amorphous Ga0.19Si0.07Te0.74 was studied in an ML model of a learned potential, where its density equals 5.2 g cm⁻³.

amorphous Zn0.47Si0.3Y0.18Ti0.05O1.44 was studied in an ML model of a learned potential, where its density equals 3.9 g cm⁻³.

Within an ML model of a learned potential, amorphous silicon magnesium yttrium oxynitride (Mg/(Si+Mg+Y) = 0.26, Y/(Si+Mg+Y) = 0.05, N/(N+O) = 0.2) is found to have a density of 2.8 g cm⁻³.

Within an ML model of a learned potential, amorphous Al0.61Si0.29Ta0.1O1.75 is found to have a density of 3.3 g cm⁻³.

amorphous Ga0.12As0.28Te0.6 was studied in an ML model of a learned potential, where its density equals 5.3 g cm⁻³.

Within an ML model of a learned potential, amorphous Si0.18As0.15Se0.67 is found to have a density of 3.5 g cm⁻³.

amorphous yttrium tellurium scandium oxynitride (Te/(Y+Te+Sc) = 0.35, Sc/(Y+Te+Sc) = 0.28, N/(N+O) = 0.14) was studied in an ML model of a learned potential, where its density equals 4.8 g cm⁻³.

Within an ML model of a learned potential, amorphous Si0.52La0.35Ta0.13O1.89 is found to have a density of 4.6 g cm⁻³.